# Estimates from a network trained on simulations for materials that may not exist

Calculations on a neutral N vacancy in Be2FeV5N8 (P4/mmm) (N-rich) with ML-DFT (r2SCAN) yield a formation energy E_f of 0.40 eV.